Estimates, from a fitted model

Columns: ML-estimated polycrystalline shear modulus [gigapascals]; ML-estimated average atomic volume [Å³ per atom]; ML-estimated thermal conductivity [W/(m K)]; ML-estimated volume modulus [GPa]
Co₆W₆N is 138 12.4 4.9 348
Hf₅Si₃N (No. 193) is 115 16.2 16 173
IIrGa is 41.6 23 3.6 74
Zn2O is 25.4 14.0 8 79
Dy0.94Tb0.06 is 24.0 31 7.6 41.1
Fe1.44Ni2Sn1.56 is 46.2 14.3 20 133
Ni₀.₁Co₀.₉ is 82 11.2 90 182
Ni₂SbTi₂ is 59 15.2 7.4 140
Ta₂AlN is 112 13.6 25 233
Zr₂C is 63 17.0 33 138
SmGaO₃ is 92 11.3 6.1 185
Ti₂AlRu is 75 15.3 24 161
Mn2SiH2S5 is 17.4 18.7 2.2 36.5
SrPd4.6Ni0.4 is 51 17.9 34 125
Gd4Cl2.95I0.05BrO4 is 38.5 18.1 2.3 74
Sr(NaO)2 is 42.9 15.2 6.5 66